Hg0.125Zn0.875S0.1875Se0.8125/In0.6875Ga0.3125P on GaAs(001) was studied in ML-HSE06 with spin–orbit coupling (remark: this method failed a lab check), where its barrier height for holes going from Hg0.125Zn0.875S0.1875Se0.8125 to In0.6875Ga0.3125P equals -0.37 eV. the junction between Al0.9375Ga0.0625Sb and In0.125Ga0.875Sb grown on InAs0.625Sb0.375(001) was studied in ML-HSE06 with spin–orbit coupling (remark: this method failed a lab check), where its barrier height for holes going from Al0.9375Ga0.0625Sb to In0.125Ga0.875Sb equals -0.45 eV. In0.5Ga0.5As0.5P0.5/In0.5625Ga0.4375P on AlAs0.875Sb0.125(001) was studied in ML-HSE06 with spin–orbit coupling (remark: this method failed a lab check), where its barrier height for holes going from In0.5Ga0.5As0.5P0.5 to In0.5625Ga0.4375P equals 0.25 eV. Zn0.625Cd0.375Se/Hg0.3125Mg0.6875S0.625Te0.375 on GaAs(001) was studied in ML-HSE06 with spin–orbit coupling (remark: this method failed a lab check), where its barrier height for holes going from Zn0.625Cd0.375Se to Hg0.3125Mg0.6875S0.625Te0.375 equals -0.32 eV.